ML-HSE predicts that hydrogen in an interstitial position in Cd₃SSe₂ (Cc) (remark: further charges may be stable) has a donor level (+/0) above E_v of 1.68 eV. ML-DD-RSH-CAM predicts that antimony incorporated on the tellurium sublattice in Ca₅Te₆Tl₂ (Pbam) (remark: further charges may be stable) has a donor level (+/0) above E_v of 0.01 eV. ML-r2SCAN with HSE06 band edges gives Zr on La's site in BaLa2O4 (Fd-3m) (remark: further charges may be stable) a donor level (+/0) above E_v of 4.64 eV. ML-r2SCAN with HSE06 band edges predicts that hafnium incorporated on the yttrium sublattice in LaO₃Y (Pnma) (remark: further charges may be stable) has a donor level (+/0) above E_v of 5.33 eV. ML-HSE gives a vacancy on the fluorine sublattice in F₂LiO₂V (P2₁) (remark: further charges may be stable) a donor level (+/0) above E_v of 2.39 eV. ML-DD-RSH-CAM predicts that chromium incorporated on the scandium sublattice in O₃ScY (P6₃cm) (remark: further charges may be stable) has a donor level (+/0) above E_v of 2.05 eV. ML-r2SCAN with HSE06 band edges gives fluorine incorporated on the sulfur sublattice in P₂S₆Zr (P4₂/m) (remark: further charges may be stable) a donor level (+/0) above E_v of 1.44 eV. ML-HSE predicts that a nitrogen interstitial in N₂SiZn (Pna2₁) (remark: further charges may be stable) has a donor level (+/0) above E_v of 2.14 eV. ML-DD-RSH-CAM gives V on Sc's site in CsScMo2O8 (P-3m1) (remark: further charges may be stable) a donor level (+/0) above E_v of 3.12 eV. ML-HSE predicts that chlorine incorporated on the selenium sublattice in B₄Ba₂Se₁₃ (P2₁/c) (remark: further charges may be stable) has a donor level (+/0) above E_v of 0.79 eV. ML-r2SCAN with HSE06 band edges predicts that a vacancy on the indium sublattice in InLa₃O₆ (Cmc2₁) (remark: further charges may be stable) has a donor level (+/0) above E_v of 1.24 eV. ML-HSE predicts that I on Te's site in Ag2CdSiTeSe3 (Cm) (remark: further charges may be stable) has a donor level (+/0) above E_v of 1.17 eV. ML-HSE gives hydrogen in an interstitial position in FO₅SeSrV (Pbca) (remark: further charges may be stable) a donor level (+/0) above E_v of 2.35 eV. ML-HSE predicts that Cl on S's site in RbPt2S3 (R-3m) (remark: further charges may be stable) has a donor level (+/0) above E_v of 1.17 eV. ML-r2SCAN with HSE06 band edges predicts that a silicon antisite on the nitrogen site in CdGa₂N₄Si (Pmn2₁) (remark: further charges may be stable) has a donor level (+/0) above E_v of 1.61 eV. ML-HSE predicts that Tb on Ca's site in Ca2PdO4 (Pbam) (remark: further charges may be stable; 4f levels left out) has a donor level (+/0) above E_v of 1.70 eV. ML-r2SCAN with HSE06 band edges predicts that aluminum incorporated on the magnesium sublattice in CuMgP (Pnma) (remark: further charges may be stable) has a donor level (+/0) above E_v of 0.45 eV. ML-HSE predicts that Si on N's site in AlBN2 (Pm) (remark: further charges may be stable) has a donor level (+/0) above E_v of 2.05 eV. ML-HSE gives fluorine incorporated on the oxygen sublattice in BaO₆TeTi (P312) (remark: further charges may be stable) a donor level (+/0) above E_v of 3.36 eV. ML-HSE predicts that carbon incorporated on the niobium sublattice in LaMg₂NbO₆ (R3) (remark: further charges may be stable) has a donor level (+/0) above E_v of 1.41 eV. ML-r2SCAN+rVV10 with HSE06 band edges gives fluorine incorporated on the oxygen sublattice in OSr₂Te (P4/nmm) (remark: further charges may be stable) a donor level (+/0) above E_v of 2.85 eV. ML-r2SCAN with HSE06 band edges predicts that a vacancy on the oxygen sublattice in Ba₃MgO₉Sb₂ (P6₃/mmc) (remark: further charges may be stable) has a donor level (+/0) above E_v of 2.50 eV. ML-r2SCAN with HSE06 band edges predicts that erbium incorporated on the indium sublattice in ordered In₀.₂₅Al₀.₇₅N (Cm) (remark: further charges may be stable; 4f levels left out) has a donor level (+/0) above E_v of 0.23 eV. ML-r2SCAN+rVV10 with HSE06 band edges predicts that Li on Sr's site in Sr3BiN (Pm-3m) (remark: further charges may be stable) has a donor level (+/0) above E_v of 0.01 eV.